Estimated by a model fitted to DFT

WO3 (001) [P4/nmm] with a ScS (100) [Fm-3m] overlayer by ML-estimated r2SCAN+rVV10 (remark: this method failed a lab check: work of separation) → interfacial work of separation 1.42 J m-2
PbTe (100) [Fm-3m] with a NbAu2 (10-10) [P6/mmm] overlayer by ML-estimated r2SCAN+rVV10 (remark: this method failed a lab check: work of separation) → interfacial work of separation 2.17 J m-2
W (111) [Im-3m] with a TaB (010) [Cmcm] overlayer by ML-estimated r2SCAN+rVV10 → interfacial work of separation 5.54 J m-2
ZrSi (001) [Cmcm] with a CoGe (001) [C2/m] overlayer by ML-estimated r2SCAN+rVV10 → interfacial work of separation 3.74 J m-2
Nb2Se9 (001) [P-1] with a ZrSi (010) [Cmcm] overlayer by ML-estimated r2SCAN+rVV10 (remark: this method failed a lab check: work of separation) → interfacial work of separation 0.91 J m-2
Bi2Te3 (0001) [R-3m] with an Y2C (10-14) [R-3m] overlayer by ML-estimated r2SCAN+rVV10 (remark: this method failed a lab check: work of separation) → interfacial work of separation 1.95 J m-2
InP (111)A [F-43m] with a PbS (111) [Fm-3m] overlayer by ML-estimated r2SCAN+rVV10 → interfacial work of separation 0.69 J m-2
ZrAl3 (001) [I4/mmm] with a W2B (211) [I4/mcm] overlayer by ML-estimated r2SCAN+rVV10 → interfacial work of separation 3.99 J m-2
ZnO (11−20) (wurtzite type) covered by Be (0001) by ML-estimated r2SCAN+rVV10 (remark: this method failed a lab check: a work of adhesion's change between two substrates) → interfacial work of separation 1.82 J m-2
Dy (0001) [P6_3/mmc] with a Zr5Si3 (10-11) [P6_3/mcm] overlayer by ML-estimated r2SCAN+rVV10 → interfacial work of separation 2.73 J m-2
V2C (110) (ζ-Fe2N type) covered by Cr (110) by ML-estimated r2SCAN+rVV10 (remark: this method has passed no lab check, and failed one on pairs that react) → interfacial work of separation 3.95 J m-2
BAs (100) [F-43m] with a VN (100) [Fm-3m] overlayer by ML-estimated r2SCAN+rVV10 (remark: this method failed a lab check: work of separation) → interfacial work of separation 2.13 J m-2